Q: What does ML-r2SCAN with HSE06 band edges give for an O interstitial in Rb₃Ti₃TlZn₆O₁₄ (P1̄) (remark: further charges may be stable)?
A: The (+/0) level relative to the valence band maximum is 0.70 eV.

Task: estimate the ML-DFT-r2SCAN result for CaTl₄CoPd (R3̄c).
Answer: plasma energy 2.95 eV